Estimates, from a fitted model

# ML-estimated ionization energy [eV]
HgS0.9Si0.1 | 6.2
Ca8 Cs2 N10 Si3 | 2.1
GaO | 6.5